| crystal | space group | system | theory | remark | result |
|---|---|---|---|---|---|
| Zn₂Ge₃Se₂S₆ | P4₃32 | - | ML-r2SCAN+rVV10 | - | bulk modulus 54 GPa |
| amorphous Sr58La42 oxide | - | - | ML-r2SCAN+rVV10 | a learned potential made the glass | density ρ 5.11 g cm⁻³ |
| cubic Si (100) with a tetragonal CoPt (001) overlayer, lattice match 2 | - | - | ML-r2SCAN+rVV10 | this method failed a lab check | ideal work of separation (W_sep) 4.20 J/m² |
| Na₄TlRh₃O₈ | R3̄m | - | ML-GGA-PBEsol | - | G-modulus 57 GPa |
| amorphous Se₀.₄₆Te₀.₃₂Si₀.₁₂Sb₀.₁ | - | - | ML-HSE | a learned potential made the glass | predicted band gap excluding tail states 1.74 eV |
| amorphous SiO₂/HfO₂ with a mixed-oxide dipole layer (75% Dy, 25% Te) | - | - | ML-r²SCAN | a learned potential made the glass; this method failed a lab check; the HfO2 is largely crystalline | Vt shift -0.418 V |
| LuHf₂ON₃ | Cmcm | (101) face, from the bulk band edges | ML-r²SCAN | - | VBM depth below vacuum 4.38 eV |
| CuZr/amorphous ZrO₂ stack | - | - | ML-r²SCAN | a learned potential made the glass | unrelaxed Wad 3.72 J/m² |
| BaSrNiGaO₃Se | P4/nmm | - | ML-GW (G0W0@HSE06) | - | predicted band gap 1.45 eV |
| tetragonal SnF₄ (001) with a hexagonal MoC (101̄0) overlayer | - | - | ML-r2SCAN+rVV10 | this method failed a lab check | ideal work of separation (W_sep) 0.24 J/m² |
| Au₆InSn | P4/mmm | - | ML-r²SCAN | - | G-modulus 12.4 GPa |
| Ti₃Ga/6H-SiC (0001̄) Schottky contact | - | - | ML-r²SCAN | - | specific interface energy γi 0.29 J/m² |
| CrPSeO₃ | C2/m | - | ML-r2SCAN+rVV10 | without LO-TO splitting | top zone-centre optical mode 1102 cm^-1 |
| HfNb₃W₄C₈ | R3̄m | (101̄4) face | ML-r2SCAN+rVV10 | - | work function 3.87 eV |
| CsNb₄Br₁₁ | Pmma | O_Br center | ML-r2SCAN+rVV10 with HSE06 band edges | further charges may be stable | E(0/-1) - E_VBM 0.99 eV |
| Ca₃In₁₂Sn₈Pd₉Ru₄ | P6̄2m | - | ML-r²SCAN | - | formation energy from the elements -0.45 eV per atom |
| Ag₃RhS₈ | C222 | - | ML-HSE | - | predicted band gap 0.40 eV |
| amorphous Si₀.₇Er₀.₃O₁.₈₅ in contact with GaN | - | - | ML-r2SCAN with hybrid band edges | a learned potential made the glass; this method failed a lab check; 4f levels left out | electron barrier from GaN into Si₀.₇Er₀.₃O₁.₈₅ 3.30 eV |
| trigonal SnS₂ (0001) on tetragonal CuGaSe₂ (101) | - | - | ML-r2SCAN+rVV10 with HSE06 band edges | - | hole barrier from SnS₂ into CuGaSe₂ -1.50 eV |
| CsRb₃Pu₃VCl₁₂ | R3̄ | - | ML-r2SCAN+rVV10 | - | formation energy from the elements -2.31 eV per atom |
| In₀.₅₆₂₅Al₀.₀₆₂₅Ga₀.₃₇₅As/GaAsSb (Sb fraction 0.3125) heterostructure on InP(001) | - | - | ML-HSE06 + spin-orbit coupling | this method failed a lab check | electron barrier from In₀.₅₆₂₅Al₀.₀₆₂₅Ga₀.₃₇₅As into GaAs₀.₆₈₇₅Sb₀.₃₁₂₅ 0.28 eV |
| Tl2ThTe3 | C2/m | (101) surface, from the bulk band edges | ML-HSE | - | VBM depth below vacuum 4.86 eV |
| HgMgTe (Hg fraction 0.6875)/Zn₀.₁₈₇₅Cd₀.₀₆₂₅Mg₀.₇₅Te heterostructure on CdTe(110) | - | - | ML-HSE06 + spin-orbit coupling | this method failed a lab check | hole barrier from Hg₀.₆₈₇₅Mg₀.₃₁₂₅Te into Zn₀.₁₈₇₅Cd₀.₀₆₂₅Mg₀.₇₅Te 0.61 eV |
| Ca₂FeS₃ | I4̄2m | - | ML-r2SCAN+rVV10 | without LO-TO splitting | top zone-centre optical mode 332 cm^-1 |